Calculated results with some random noise added

{"formula": "wurtzite AlN", "case": "Si-on-Al substitution as a nearest neighbour of substitutional B on the Al site", "xc": "approximate HSE06", "binding energy (attraction positive) for B_Al(0) + Si_Al(-1) → B_Al–Si_Al(-1) [eV]": 0.84}